| Compound | Symmetry | System | Method | Remark | Result |
|---|---|---|---|---|---|
| CuHg₂BO₄ | No. 36 | at 300 kelvin | ML-r²SCAN | - | κ_L (isotopically pure) 1.67 W/m·K |
| amorphous As24Zn12In5Ag59 | - | - | ML-r2SCAN+rVV10 | a learned potential made the glass | volumetric mass density 8.31 g/cm3 |